Machine-learning estimates, not calculations

{"formula": "film of LaH2(111) on InGaO3(10-10)", "xc": "ML-estimated r²SCAN+rVV10", "remark": "this method failed a lab check: work of separation", "work of separation [J/m²]": 1.8}
{"formula": "Ta(110) on a ReO3(110) substrate", "xc": "ML-estimated r²SCAN+rVV10", "remark": "this method has passed no lab check, and failed one on pairs that react", "work of separation [J/m²]": 3.7}
{"formula": "film of CeO2(111) on BeS(111)B", "xc": "ML-estimated r²SCAN+rVV10", "work of separation [J/m²]": 1.3}
{"formula": "P-6m2 MoP(10-10) on Pm-3m Sr3SnO(100)", "xc": "ML-estimated r²SCAN+rVV10", "work of separation [J/m²]": 2.1}
{"formula": "C2/c Cu6Sn5(110) on I4/mmm Pa(101)", "xc": "ML-estimated r²SCAN+rVV10", "work of separation [J/m²]": 3.1}
{"formula": "I-4 Ni3P(110) on Pm-3m LuPd(111)", "xc": "ML-estimated r²SCAN+rVV10", "work of separation [J/m²]": 2.8}
{"formula": "film of IrO2(100) on MgSe2(110)", "xc": "ML-estimated r²SCAN+rVV10", "remark": "this method failed a lab check: work of separation", "work of separation [J/m²]": 1.8}
{"formula": "film of Ta2Te3(20-1) on HfMo2(111)", "xc": "ML-estimated r²SCAN+rVV10", "work of separation [J/m²]": 1.8}
{"formula": "film of YbIn(111) on CoGa3(001)", "xc": "ML-estimated r²SCAN+rVV10", "work of separation [J/m²]": 2.5}
{"formula": "film of LaCd(111) on rhombohedral MoS2(0001)", "xc": "ML-estimated r²SCAN+rVV10", "remark": "this method failed a lab check: work of separation", "work of separation [J/m²]": 1.3}
{"formula": "P42/mnm TaO2(100) on Fddd Ag2SeO4(001)", "xc": "ML-estimated r²SCAN+rVV10", "remark": "this method failed a lab check: work of separation", "work of separation [J/m²]": 2.6}
{"formula": "CuZn(110) on a TaB(111) substrate", "xc": "ML-estimated r²SCAN+rVV10", "remark": "this method has passed no lab check, and failed one on pairs that react", "work of separation [J/m²]": 3.3}
{"formula": "film of ZnSiO3(110) on MgS(100)", "xc": "ML-estimated r²SCAN+rVV10", "work of separation [J/m²]": 0.7}
{"formula": "R-3m BaSiF6(11-20) on Fm-3m Li2S(111)", "xc": "ML-estimated r²SCAN+rVV10", "work of separation [J/m²]": 0.4}
{"formula": "film of LaSF(001) on NdSF(001)", "xc": "ML-estimated r²SCAN+rVV10", "work of separation [J/m²]": 1.3}
{"formula": "Pm-3m ScRh3(110) on C2/c Cu6Sn5(001)", "xc": "ML-estimated r²SCAN+rVV10", "work of separation [J/m²]": 3.4}
{"formula": "La(111) on a TiSi(110) substrate", "xc": "ML-estimated r²SCAN+rVV10", "remark": "this method has passed no lab check, and failed one on pairs that react", "work of separation [J/m²]": 2.4}
{"formula": "film of Zr2Ni(110) on Co2Al9(001)", "xc": "ML-estimated r²SCAN+rVV10", "work of separation [J/m²]": 3.6}
{"formula": "film of MgPd(100) on MgS(100)", "xc": "ML-estimated r²SCAN+rVV10", "remark": "this method failed a lab check: work of separation", "work of separation [J/m²]": 1.3}
{"formula": "film of YMg(100) on TiGa3(101)", "xc": "ML-estimated r²SCAN+rVV10", "work of separation [J/m²]": 2.8}
{"formula": "film of PdTe(0001) on Bi2Ru2O7(110)", "xc": "ML-estimated r²SCAN+rVV10", "work of separation [J/m²]": 1.6}
{"formula": "Fm-3m Ac(100) on P63/mmc YSF(10-10)", "xc": "ML-estimated r²SCAN+rVV10", "remark": "this method failed a lab check: work of separation", "work of separation [J/m²]": 1.1}
{"formula": "film of Bi3Se4(0001) on HfO2(010) (Pbca)", "xc": "ML-estimated r²SCAN+rVV10", "remark": "this method failed a lab check: work of separation", "work of separation [J/m²]": 0.7}
{"formula": "film of CoSi(100) on Mo3Si(100)", "xc": "ML-estimated r²SCAN+rVV10", "work of separation [J/m²]": 3.8}
{"formula": "film of NbB(111) on K(110)", "xc": "ML-estimated r²SCAN+rVV10", "work of separation [J/m²]": 1}
{"formula": "film of Ti3Se4(10-10) on Nb3Si2(100)", "xc": "ML-estimated r²SCAN+rVV10", "work of separation [J/m²]": 2.6}
{"formula": "film of ZrSi2(010) on TiRu(110)", "xc": "ML-estimated r²SCAN+rVV10", "work of separation [J/m²]": 4.7}
{"formula": "film of Li3NbO4(110) on ThCl4(101)", "xc": "ML-estimated r²SCAN+rVV10", "work of separation [J/m²]": 0.8}
{"formula": "Al(111) on TiSi(001) (FeB structure)", "xc": "ML-estimated r²SCAN+rVV10", "remark": "this method has passed no lab check, and failed one on pairs that react", "work of separation [J/m²]": 2.3}
{"formula": "film of TaS2(0001) on HfTe5(010)", "xc": "ML-estimated r²SCAN+rVV10", "work of separation [J/m²]": 0.2}
{"formula": "film of Ti2C(111) on ScB2(0001)", "xc": "ML-estimated r²SCAN+rVV10", "work of separation [J/m²]": 8.6}
{"formula": "film of Mo(110) on Bi2O2Se(101)", "xc": "ML-estimated r²SCAN+rVV10", "remark": "this method failed a lab check: work of separation", "work of separation [J/m²]": 2.4}